{"compound": "cubic ScNiCuSn", "space_group": "No. 216", "method": "ML-DFT-r2SCAN", "estimated band gap [eV]": 0.0}
{"compound": "tetragonal CaInMn2O5", "space_group": "No. 123", "system": "interchange of one Mn atom and one In atom, charge: 0", "method": "ML-r2SCAN+U", "antisite pair formation energy (nearby sites) [eV]": 0.8}
{"compound": "monoclinic Zn2Ti3O8", "space_group": "No. 12", "system": "oxygen vacancy migration, ion charge: -2, path: the easiest", "method": "ML-r2SCAN+rVV10 on a learned potential's paths", "Em [eV]": 0.8}
{"compound": "orthorhombic LuBiO3", "space_group": "No. 62", "system": "point defect Sn_Bi, in the growth that favours it most", "method": "ML-r2SCAN with HSE06 band edges", "remark": "further charges may be stable", "formation energy ΔEf with the Fermi level at the center of the bandgap [eV]": 1.4}
{"compound": "a-Zr17.6Bi10.6Pb4.8Ti3.7O63.3", "method": "ML-DFT-r2SCAN", "remark": "a learned potential made the glass", "low-frequency dielectric constant": 24}
{"compound": "monoclinic TlNpF5", "space_group": "No. 15", "method": "ML-DFT-HSE06", "estimated band gap [eV]": 4.0}
{"compound": "Rb2LuBi5Te10", "space_group": "Pm", "method": "ML-DFT-HSE06", "estimated band gap [eV]": 1.3}
{"compound": "monoclinic ordered Si0.5Ge0.5AsS", "space_group": "No. 15", "system": "point defect v_Ge", "method": "ML-DFT-HSE06", "remark": "further charges may be stable", "(0/-) thermodynamic transition level above the valence band edge [eV]": 0.6}
{"compound": "Ca3Fe6Si9Ni2Pt5", "space_group": "I4mm", "method": "ML-DFT-r2SCAN", "ħω_p [eV]": 2.2}
{"compound": "orthorhombic Ba3SSe2", "space_group": "No. 36", "method": "ML-DFT-HSE06", "estimated band gap [eV]": 3.0}
{"compound": "rhombohedral NaSr2Mg4Ga4P7", "space_group": "No. 166", "method": "ML-DFT-r2SCAN", "estimated band gap [eV]": 0.7}
{"compound": "orthorhombic Fr2CoCl5", "space_group": "No. 44", "method": "ML-r2SCAN+U+rVV10", "average electron effective mass [m0]": 26}
{"compound": "orthorhombic Ti2FeAuN", "space_group": "No. 25", "method": "ML-DFT-r2SCAN", "bulk modulus B0 [GPa]": 177}
{"compound": "amorphous Si93Cu7 oxide", "method": "ML-r2SCAN+rVV10", "remark": "a learned potential made the glass", "energy of formation from the elements [eV/atom]": -2.9}
{"compound": "triclinic CuAs2O6", "space_group": "No. 2", "system": "copper vacancy migration, ion charge: 2, path: the easiest", "method": "ML-HSE06 on a learned potential's paths", "Em [eV]": 1.5}
{"compound": "Ge0.90625Si0.09375/AlAs0.375P0.5625Sb0.0625 heterojunction on a (001) ZnSe substrate", "method": "ML-HSE06 with spin–orbit coupling", "remark": "this method failed a lab check", "ΔEv (Si0.09375Ge0.90625 relative to AlAs0.375P0.5625Sb0.0625) [eV]": 1.2}